# A fitted model's guesses for known or invented materials (not simulated directly)

When WVInO₆ (space group P3̄1c) is calculated with ML-r2SCAN+U and HSE06, the electronic part of the relative permittivity (εel) is 4.86.
When Ga₅AgSe₈ (space group C2) is calculated with ML-r²SCAN, the ion-clamped dielectric constant (r²SCAN) is 7.33.
When Ra3GeO (space group Pnma) is calculated with ML-r²SCAN, the ion-clamped dielectric constant (r²SCAN) is 13.3.
When KSH (space group I4/m) is calculated with ML-r²SCAN, the ion-clamped dielectric constant (r²SCAN) is 2.94.
When Pr₃WO₉B (space group P6₃) is calculated with ML-r²SCAN, the electronic part of the relative permittivity (εel) is 4.11.
We ran ML-r²SCAN on Ag₁₀Na₅Sb₅Te₈S₁₂ (space group P1) and found that its ion-clamped dielectric constant (r²SCAN) is 7.84.
We ran ML-r²SCAN on Au₄Ba₈AsP₃ (space group Pm3̄m) and found that its ion-clamped dielectric constant (r²SCAN) is 11.9.
When Ca2BaRuO6 (space group R3) is calculated with ML-HSE, the electronic part of the relative permittivity (εel) is 5.08.
We ran ML-r²SCAN on AlGaMgSe₄ (space group I4̄) and found that its electronic part of the relative permittivity (εel) is 5.39.
When Mg₂Ge₃O₈ (space group Pmn2₁) is calculated with ML-HSE06, on the structure from r2SCAN, the electronic part of the relative permittivity (εel) is 3.27.
When Cd2SiSnSe3S3 (space group P-1) is calculated with ML-r2SCAN and r2SCAN+rVV10, the electronic part of the relative permittivity (εel) is 5.82.
We ran ML-r²SCAN on Ba4La2ZnPbO10 (space group R-3c) and found that its ion-clamped dielectric constant (r²SCAN) is 4.39.